SnS2(0001)/BaZrO3(110) heterostructure by ML-r2SCAN+rVV10 with HSE06 band edges -> valence-band offset (SnS2 minus BaZrO3) -0.30 eV
Nb(110) on top of TiTc(110) by ML-r2SCAN+rVV10 (remark: this method failed a lab check) -> work of separation 5.14 J m-2